Crystal; Symmetry; Functional; Predicted bandgap [eV]
La4COS2; P2/m; ML-HSE; 0.00
Se2Br2 (selenium(I) bromide); R-3c; ML-HSE; 2.02
thallium rubidium niobium selenide (TlRb2NbSe4); I-42m; ML-HSE06+D3; 2.64
InBr2F; Immm; ML-HSE; 3.71
zinc scandium rhodium oxide (ZnScRhO4); Imma; ML-HSE; 2.76
SrCa6O(PO4)4; P32; ML-GW (G0W0@r²SCAN); 7.50
KSbO(OH)4; P-1; ML-HSE; 5.25
AgRh4InSe8; F-43m; ML-HSE; 0.97
LiSbTeSe; P4/mmm; ML-HSE; 0.00
Ba9Ce2Zr3Np3O24; R3; ML-HSE; 1.68
La3YTe2S2; Pmmn; ML-HSE; 0.00
Li2CdGeS4; Pmn21; ML-GW (G0W0@r²SCAN); 4.13
gold iron rhodium silicide (AuFeRhSi2); P312; ML-HSE; 0.00
manganese scandium sulfide (MnSc6S5); C2/m; ML-HSE; 0.00
vanadium zinc neptunium oxide (VZnNpO5); C2/c; ML-HSE; 2.35
sodium aluminum selenide (NaAlSe2); P1; ML-HSE; 3.57
sodium yttrium zinc telluride (NaYZn2Te4); P-3m1; ML-HSE; 1.57
cesium rubidium bromide (CsRb3Br4); Cmmm; ML-HSE; 5.50
lithium gallium aluminum selenide (Li2GaAlSe4); I-42m; ML-HSE; 3.11
Ba2SrIn2As4; C2/m; ML-HSE; 0.61
Ag2InSiTe4; Fmm2; ML-HSE; 0.00
Li4B2O5; C2/c; ML-GW (G0W0@r²SCAN); 8.87
PdZn; Immm; ML-HSE; 0.00
La6Ni2PSe2S; P-3m1; ML-HSE; 0.00
ZnTaRh(NbO4)3; P2; ML-HSE; 2.02
francium rubidium silver bromide (FrRb3AgBr5); P3m1; ML-HSE; 3.94
zirconium telluride (Zr2Te); P4/nmm; ML-HSE; 0.00
thallium sodium fluoride (TlNa3F6); P21/c; ML-HSE; 5.73
Sr2Ca5Yb2ReO12; P-6m2; ML-HSE; 2.15
RbLiTh2Cd3NiS8; C2/c; ML-HSE; 2.18
CaBON; R-3c; ML-HSE; 5.02
cobalt rhenium sulfide (Co15ReS16); R3m; ML-HSE; 0.33